1. MgAl2SiN4 (I-42m, tetragonal), temperature: 300 K: ML-r²SCAN lattice thermal conductivity κl in the absence of isotopic disorder 120 W m-1 K-1
2. Cu2GeTe3(101) (Imm2) contact on InGaSb2(100) (P-4m2) [zincblende (110)]: ML-r2SCAN+rVV10 with HSE06 band edges (remark: this method failed a lab check) n-SBH 0.1 eV
3. LaBrO3 (P21), (001) surface: ML-r²SCAN surface energy per unit area 0.4 J m⁻²
4. SnPdAs4O12(11-24) (P-31m, trigonal): ML-r²SCAN surface energy per unit area 0.9 J m⁻²
5. tin iridium sulfide SnIr2S5 (P2/m, monoclinic), temperature: 300: ML-r²SCAN average LTC at 300 K excluding isotope scattering, from r2SCAN Boltzmann transport calculations 21 W m-1 K-1
6. Sc2ZnCrAg2F13 (R3, rhombohedral): ML-HSE06 high-frequency dielectric constant 2.3
7. Rb2YPuBi4O12 (C2, monoclinic): ML-HSE06, on the structure from r2SCAN+U high-frequency dielectric constant 4.7
8. Ac2MgSiN4 (P21/m): ML-r²SCAN modulus of rigidity 61 GPa
9. CuZn(110) coating on LiNbO3(11−20): ML-r2SCAN+rVV10 (remark: this method failed a lab check) separation work 0.8 J m⁻²
10. TiSe2/ZrSe3 monolayer contact: ML-r2SCAN+rVV10 ideal work of separation (unrelaxed) 0.3 J m⁻²
11. PbNbO3F (P21/c, monoclinic): ML-r2SCAN and r2SCAN+rVV10 high-frequency dielectric constant 4.6
12. sodium cobalt sulfide Na2CoS2 (Ibam, orthorhombic), (100) slab: ML-r²SCAN ionization potential (IP) 3.9 eV
13. InAs/In0.1875Al0.8125As0.6875Sb0.3125 heterojunction, (001) orientation, at the in-plane lattice constant of Zn0.1875Cd0.8125Se: ML-HSE06 + SOC (remark: this method failed a lab check) Ec(In0.1875Al0.8125As0.6875Sb0.3125) - Ec(InAs) 1.1 eV
14. Ca8Al16Zn2GaIr6 (Fmmm): ML-r²SCAN predicted bandgap 0.0 eV
15. lanthanum palladium sulfide La2Pd2S5 (Cmcm, orthorhombic): ML-HSE06 predicted bandgap 1.0 eV
16. Mn4Zn8Co15Pd8S4 (I4/m, tetragonal): ML-r²SCAN plasma energy ħω_p 2.8 eV
17. Na(BF4)F (C2/c, monoclinic): ML-r²SCAN modulus of rigidity 7 GPa
18. lutetium indium oxide LuInO3 (P63cm, hexagonal): ML-HSE06 high-frequency dielectric constant 3.9
19. TaMo3Tc4 intermetallic (Im-3m, cubic), (110) slab: ML-r²SCAN work function Φ 4.7 eV
20. vanadium ruthenium silicide V2Ru3Si (P-3m1, trigonal): ML-r²SCAN plasma energy ħω_p 2.4 eV
21. YB12(111) (Fm-3m) contact on In4Te3(010) (Pnnm): ML-r2SCAN+rVV10 with HSE06 band edges (remark: this method failed a lab check) n-SBH 0.5 eV
22. La0.63Si0.21Y0.16O1.167N0.292 glass: ML-r²SCAN (remark: a learned potential made the glass) predicted electronic gap counting tail states 3.0 eV
23. In3GaAs4 (P-43m), (100) surface, from the bulk band edges: ML-r²SCAN ionization potential (IP) 4.7 eV
24. CuTe(001) (Pmmn) contact on SiO2(001) (P41212): ML-r2SCAN+rVV10 with HSE06 band edges (remark: this method failed a lab check) n-SBH 3.3 eV
25. GaAs0.9375P0.0625/Ge on Si0.375Ge0.625(001): ML-HSE06 + SOC (remark: this method failed a lab check) Ev(GaAs0.9375P0.0625) - Ev(Ge) -0.6 eV
26. Mo2TiRu3Ga2 intermetallic (Pn-3m, cubic): ML-r²SCAN modulus of rigidity 108 GPa
27. K4Ni2TiSnO8 (P-1, triclinic): ML-HSE06, on the structure from r2SCAN+U high-frequency dielectric constant 3.6
28. Rb5Pb3Cl12 (P-62m): ML-r2SCAN+rVV10 predicted bandgap 0.0 eV
29. ZrIn3Cu4Ge6Pt3 (P42/mnm, tetragonal): ML-r²SCAN plasma energy ħω_p 3.7 eV
30. As16Ge19S65 glass: an ML model of a learned potential density ρ 2.6 g cm⁻³
31. Na(110) on TiO2(101) (anatase structure): ML-r2SCAN+rVV10 (remark: this method failed a lab check) separation work 1.1 J m⁻²
32. Sr3GaO2 (I4mm): ML-r²SCAN bulk modulus B 54 GPa